Approximate values: calculated results with some random noise added.

The approximate HSE06+SOC result for the segregation energy relative to the bulk of the tin atom replacing germanium at site 4 (atomic plane 3, 4 Si in the first coordination shell) in sample 2 of the junction between Si0.5Ge0.5 and amorphous Ni0.50(Si,Ge)0.50 is -0.04 eV.
We consider As in Mo at 700 K, for which the approximate DFT (r2SCAN) E_seg,min is about -1.8 eV.
As for In on Ga's site next to Sn on Ga's site in beta-Ga2O3 (C2/m), the binding energy of the complex for neutral defects (positive if bound) with approximate hybrid DFT (HSE06) comes out at about -0.06 eV.
What does approximate r2SCAN+rVV10 with HSE06 band edges give for the p-type Schottky barrier height of P63/m Nb3Se4(10-10) on Fm-3m Rb2Te(110) (remark: this method failed a lab check: a barrier's change between two metals on one substrate)? about 0.45 eV.
Here the p-type Schottky barrier height for a Pb3Sc/a-Al2O3 stack (remark: a learned potential made the glass; doubtful) is given by approximate r2SCAN with HSE06 band edges as about 4.18 eV.
Next is F-43m ZnTe(110) on F-43m GaP(110), where approximate r2SCAN+rVV10 with HSE06 band edges puts the conduction-band offset (ZnTe minus GaP) at 0.01 eV.
Method: approximate hybrid DFT (HSE06); property: binding energy of the complex for (Ge(La)-N(O)) (q = -2) from Ge(La) (q = -1) + N(O) (q = -1) (positive if bound); structure: a germanium–nitrogen defect pair (Ge(La)–N(O)) in A-La2O3 (remark: the host may rearrange around Ge_La–N_O(-2)); value: about 0.6 eV.
For Si migration by the vacancy mechanism in W (Im-3m, bcc, on W's site, paired with a vacancy of W), approximate DFT (r2SCAN) gives the energy barrier for three-dimensional migration as about 1.92 eV.
Q: What is the approximate DFT (r2SCAN) upper limit on E_mig for 3D diffusion for zinc hopping between interstitial positions in 4H-CSi (net charge 0)? A: 1.12 eV.
The energy change on moving the impurity from bulk silicon to the interface obtained with approximate DFT (r2SCAN) for S in place of Ge or Si at the interface of Si0.75Ge0.25 on Si(110) (1.19×10¹⁴ per cm²) (remark: the alloy is an ordered stand-in) is -0.15 eV.
For the binding energy of the complex for (Mg(Al)-Zn(Al)) (q = -2) from Mg(Al) (q = -1) + Zn(Al) (q = -1) (positive if bound) of a magnesium–zinc defect pair (Mg(Al)–Zn(Al)) in alpha-Al2O3 (R-3c), approximate PBE0 yields -0.58 eV.
For S on Si's site next to Zn on Si's site in diamond cubic Si (Fd-3m), the approximate DFT (r2SCAN) energy of the lowest-lying structure found with net charge 0 and pair distance 5.45 Å, referenced to the closest pair is about 1.49 eV.
The approximate r2SCAN+rVV10 with HSE06 band edges functional places the valence-band offset (Bi2GeTe4 minus PbCl2) for R-3m Bi2GeTe4(0001) on Pnma PbCl2(001) at 2.01 eV.
For a Σ27(115) copper grain boundary with oxygen occupying interstice 1, the energy of segregation per defect expected from approximate HSE06 (Ansatz, on a learned potential's structure, mesh ang: 32) is -1.13 eV.
Density functional theory with approximate DFT (r2SCAN) puts the Arrhenius activation energy for diffusion for Zn migration by the vacancy mechanism in Ta (Im-3m, bcc, on Ta's site, paired with a vacancy of Ta) at 3.7 eV.
In the approximate hybrid DFT (HSE06) description of C on O's site next to F on O's site in HfZrO4 (Pc, an ordered alloy), the binding energy of the complex for neutral defects (positive if bound) is 2.25 eV.
Property: p-type Schottky barrier height; system: P42/mnm GeO2(100) covered by Fm-3m Pd(111) (remark: this method failed a lab check: a barrier's change between two metals on one substrate); approximate r2SCAN+rVV10 with HSE06 band edges value: 3.63 eV.
